Formula; Symmetry; Functional; Predicted energy gap [eV]
LiCaMg3B29; P4/mmm, #123; ML-HSE06 with spin-orbit coupling; 1.21
KTaS4; Cm, #8; ML-GW (G₀W₀@r²SCAN); 2.55